Machine-learning estimates, not calculations

- 4H-SiC, extra C atom between lattice sites paired with an interstitial Na atom at nearest-neighbour distance: surrogate HSE06 binding energy when E_F lies at mid-gap 0.61 eV
- hexagonal La2O3 (space group P-3m1), Sc replacing a La atom beside a Mo_La substitution: ML-predicted HSE06 reaction energy gain for Mo_La(+2) + Sc_La(0) → Mo_La–Sc_La(+2) 0.3 eV
- CuAu-I ordered InGaAs2 (space group P-4m2), one Co atom in an interstitial position and an interstitial Co atom on neighbouring sites, an ordered alloy: ML-predicted HSE06 binding energy (positive if they attract) (Fermi level at mid-gap) -0.11 eV
- monoclinic HfO2 (space group P21/c), B on Hf's site next to a vacancy of O: surrogate HSE06 energy gain upon B_Hf(-1) + v_O(+2) → B_Hf–v_O(+1) 1.83 eV
- HfZrO4 (space group Pc), Re substituting for Zr paired with W on the Hf site, an ordered alloy: ML-predicted HSE06 (remark: shallow levels aren't counted) -4/-5 charge-state transition energy above the VBM 5.25 eV
- bixbyite In2O3 (space group Ia-3), 1NN complex of B substituting for In with Ge at a site normally held by In: ML-HSE06 binding energy (positive if they attract) (between neutral defects) 0.17 eV
- β-Ga2O3, Na at a site normally held by Ga in the first coordination shell of Zr on the Ga sublattice: ML-HSE06 (remark: shallow levels aren't counted) depth of the +1/0 level below the CBM 3.42 eV
- wurtzite AlN (space group P63mc), nearest-neighbor pair of beryllium in place of one aluminum atom and arsenic on the nitrogen site: surrogate HSE06 binding energy when E_F lies at the conduction band's bottom 0.61 eV
- alpha-quartz SiO2 (space group P3221), complex of a P_Si substitution and substitutional Re on the Si sublattice: surrogate HSE06 (remark: shallow levels aren't counted) ε(0/-1) − E_V 6.3 eV
- bixbyite Sc2O3, single Sb atom replacing Sc adjacent to interstitial Sc: estimated HSE06 binding energy (positive if they attract) (Sb_Sc(-2) + Sc_i(+1) → Sb_Sc–Sc_i(-1)) 2.25 eV
- diamond-cubic Ge (space group Fd-3m), Be atom at an interstitial site paired with a Li interstitial: ML-HSE06 binding energy for Be_i(0) + Li_i(+1) → Be_i–Li_i(+1) 0.51 eV
- zinc-blende SiGe, Lu_Ge-Si_Ge pair, an ordered alloy: surrogate HSE06 Fermi-level-dependent binding energy at mid-gap 0.14 eV
- rutile SnO2, Ti_Sn-N_i complex: ML-predicted HSE06 (remark: shallow levels aren't counted) E(+2/+1) − E_VBM 1.31 eV
- zinc-blende BAs, Sr occupying one B site and Al on the B sublattice side by side: ML-HSE06 complex binding energy with E_F at the valence band's top 0.21 eV
- silicon, Ag at a site normally held by Si adjacent to substitutional Ga on the Si site: ML-estimated HSE06 binding energy for all-neutral constituents 1.33 eV
- bulk 2H-WS2, Re_W-Ta_W complex: ML-HSE06 binding energy in the neutral charge state 1.49 eV